Estimated by a model fitted to DFT

low quartz (silicon dioxide), complex of a substitutional carbon impurity at the silicon site and a vanadium interstitial defect by surrogate HSE06 hybrid DFT => binding energy E_b (> 0 is attractive) for C_Si^× + vanadium_i^•• -> (C_Si-vanadium_i)^•• 1.26 eV
beta-gallia in C2/m, no. 12, complex of a substitutional lithium impurity at the gallium site and an iron interstitial defect (Li_Ga–Fe_i) by ML-predicted HSE06 hybrid DFT => binding energy E_b (> 0 is attractive) for Li_Ga′′ + Fe_i^•• -> (Li_Ga-Fe_i)^× 2.73 eV
monoclinic zirconium oxide in P21/c, no. 14, complex of a substitutional hafnium impurity at the zirconium site and a substitutional tungsten impurity at the zirconium site (HfZr–WZr) by ML-predicted HSE06 hybrid DFT => binding energy E_b (> 0 is attractive) for Hf_Zr^× + W_Zr^•• -> (Hf_Zr-W_Zr)^•• 0.05 eV
4H-carborundum in P63mc, no. 186, complex of a substitutional hafnium impurity at the carbon site and an oxygen interstitial defect (Hf_C–O_i) by estimated HSE06 hybrid DFT => binding energy E_b (> 0 is attractive) for Hf_C^•• + O_i^× -> (Hf_C-O_i)^•• 1.81 eV
sapphire (aluminium oxide), complex of a substitutional boron impurity at the aluminum site and a substitutional carbon impurity at the aluminum site (BAl–CAl) by ML-predicted HSE06 hybrid DFT => binding energy E_b (> 0 is attractive) for B_Al^× + C_Al′ -> (B_Al-C_Al)′ 1.56 eV
monoclinic hafnium dioxide in P21/c, no. 14, complex of a substitutional aluminum impurity at the hafnium site and a substitutional nickel impurity at the hafnium site (AlHf–NiHf) by ML-HSE06 hybrid DFT => binding energy E_b (> 0 is attractive) for Al_Hf′ + Ni_Hf^× -> (Al_Hf-Ni_Hf)′ 0.58 eV
diamond cubic elemental silicon in Fd-3m, no. 227, complex of a copper interstitial defect and a nitrogen interstitial defect (Cu_i–N_i) by ML-estimated HSE06 hybrid DFT => binding energy E_b (> 0 is attractive) for Fermi energy at mid-gap 1.19 eV
2H-WS2 in P63/mmc, Mn on W's site next to Se on S's site by ML-estimated HSE06 hybrid DFT => binding energy E_b (> 0 is attractive) for Fermi energy at mid-gap -0.01 eV
rhombohedral LaAlO3 in R-3c, Zn on Al's site next to a vacancy of Al by surrogate HSE06 hybrid DFT => binding energy E_b (> 0 is attractive) for neutral pair from neutral constituents 0.5 eV
2H-tungsten(IV) selenide in P63/mmc, no. 194, complex of a substitutional chlorine impurity at the selenium site and a copper interstitial defect (Cl_Se–Cu_i) by ML-HSE06 hybrid DFT => binding energy E_b (> 0 is attractive) for neutral pair from neutral constituents 0.44 eV
MgO in Fm-3m, Ca on Mg's site next to Sc on Mg's site by ML-predicted HSE06 hybrid DFT => binding energy E_b (> 0 is attractive) for neutral pair from neutral constituents 0.05 eV
C (carbon) in Fd-3m, no. 227, complex of germanium at a substitutional site and a fluorine interstitial defect (Ge_C–F_i) by surrogate HSE06 hybrid DFT => binding energy E_b (> 0 is attractive) for Ge_C^× + F_i′ -> (Ge_C-F_i)′ -0.27 eV
ZB indium(III) phosphide, complex of a substitutional gallium impurity at the indium site and a phosphorus vacancy (GaIn–VP) by ML-predicted HSE06 hybrid DFT => binding energy E_b (> 0 is attractive) for neutral pair from neutral constituents 0.19 eV
bixbyite indium sesquioxide, complex of a substitutional zirconium impurity at the indium site and a chromium interstitial defect (Zr_In–Cr_i) by ML-estimated HSE06 hybrid DFT => binding energy E_b (> 0 is attractive) for Zr_In^• + Cr_i^• -> (Zr_In-Cr_i)^•• -0.35 eV
HfZrO4 (hafnium zirconate) in Pc, no. 7, complex of a substitutional rhenium impurity at the zirconium site and a hafnium vacancy (ReZr–VHf), modeled as an ordered alloy by estimated HSE06 hybrid DFT => binding energy E_b (> 0 is attractive) for Re_Zr′′′ + V_Hf′′′′ -> (Re_Zr-V_Hf)′′′′′′′ -1.19 eV
zincblende cadmium(II) telluride in F-43m, no. 216, complex of a substitutional silver impurity at the cadmium site and a substitutional fluorine impurity at the tellurium site (AgCd–FTe) by ML-estimated HSE06 hybrid DFT => binding energy E_b (> 0 is attractive) for neutral pair from neutral constituents 1.97 eV